Estimates, from a fitted model

For each compound: ML-estimated band gap [eV]; ML-estimated melting point [K]; ML-estimated room-temperature thermal conductivity [W/(m K)]
Ba2As1.5Bi0.5Se5 is 1.25 1131 0.468
orthorhombic perovskite SmGaO3 is 4.94 2017 6.0
SrAg2SiSe3S is 1.73 1182 0.449
Cd2AlBiSe5 is 1.74 1124 0.53
Cd7SnAs5P is 0.43 1029 1.46
CuO0.8F0.2 is 1.86 1369 4.45
CuSbSO is 1.48 978 1.22
Ti2OsS2O10 is 1.78 1050 2.46
RbZn2B0.99Ni0.01Cl2O3 is 6.21 1056 2.22
Sr2MnRe0.99Os0.01O6 is 0.73 1698 2.64
MnH3O3 is 2.52 739 3.11
Ca2WO5 (space group C2/m) is 3.94 1904 2.45
Sn2MoO5 is 2.28 1118 2.99
Rb2TeF6 is 5.00 793 0.81
CuMn(CN)4 is 3.69 759 3.51
LiGdSe2 is 2.68 1646 1.81